Machine-learning estimates, not calculations

compound, theory, remark, work of separation [J/m²]
P4/nmm TaMoN(001) on P63/mmc Zr(10-11), ML-predicted r2SCAN+rVV10, -, 3.44
cubic Pd3Sn(100) with a hexagonal Zr5Al3C(10-10) overlayer, ML-predicted r2SCAN+rVV10, -, 4.52
cubic Cu3NbS4(110) with a half-Heusler LiZnP(110) overlayer, ML-predicted r2SCAN+rVV10, -, 1.02
Fm-3m Co2MnGa(110) on Im-3m W(110), ML-predicted r2SCAN+rVV10, -, 5.19
P4/nmm Ta2Se(001) on P4/mmm Sr2Nb5O9(001), ML-predicted r2SCAN+rVV10, -, 0.82
α-Pt2Si(100) with a tetragonal TiAl(110) overlayer, ML-predicted r2SCAN+rVV10, -, 3.66
cubic SrO(100) with an orthorhombic FeP2(101) overlayer, ML-predicted r2SCAN+rVV10, -, 0.86
I41md TaAs(101) on Pm-3n V3Sb(111), ML-predicted r2SCAN+rVV10, -, 3.78
In(101) on GeO2(0001) (quartz structure), ML-predicted r2SCAN+rVV10, this method failed a lab check: a work of adhesion's change between two substrates, 0.37
chalcopyrite CuBS2(101) with a half-Heusler ZrCoBi(110) overlayer, ML-predicted r2SCAN+rVV10, -, 1.4
cubic BeS(100) with a cubic MgPd(100) overlayer, ML-predicted r2SCAN+rVV10, this method failed a lab check: work of separation, 1.49
P-3m1 MgBr2(0001) on R-3 YI3(0001), ML-predicted r2SCAN+rVV10, -, 0.17
Pm-3m HoHg(100) on P63/mmc Pt2B(0001), ML-predicted r2SCAN+rVV10, -, 4.14
Pnma MoGe2(101) on P-4m2 HgCdTe2(100) [zincblende (110)], ML-predicted r2SCAN+rVV10, this method failed a lab check: work of separation, 1.1
monoclinic YTaO4(010) with a fcc Al(110) overlayer, ML-predicted r2SCAN+rVV10, this method failed a lab check: work of separation, 0.86
cubic SnF3(110) with a B2 VTc(110) overlayer, ML-predicted r2SCAN+rVV10, this method failed a lab check: work of separation, 2.13
P42/nmc Nb4O5(100) on Pm-3m Ca3SnO(100), ML-predicted r2SCAN+rVV10, this method failed a lab check: work of separation, 1.46
C2/m NbAs2(10-1) on C2/c Y2SiO5(20-1), ML-predicted r2SCAN+rVV10, this method failed a lab check: work of separation, 0.88
Pnma Ru2Si(010) on Im-3m W(110), ML-predicted r2SCAN+rVV10, -, 5.48
hexagonal ZnO(10-10) with a monoclinic LuTaO4(010) overlayer, ML-predicted r2SCAN+rVV10, -, 1.27
cubic C(110) with a monoclinic MgWO4(110) overlayer, ML-predicted r2SCAN+rVV10, -, 1.19
trigonal SnS2(0001) with a monoclinic NbTe2(20-1) overlayer, ML-predicted r2SCAN+rVV10, this method failed a lab check: work of separation, 0.3
hexagonal TaB2(10-11) with a bcc Li(111) overlayer, ML-predicted r2SCAN+rVV10, -, 2.24
rhombohedral CaCO3(0001) with a SiO2(101) (I-42d) overlayer, ML-predicted r2SCAN+rVV10, -, 2.21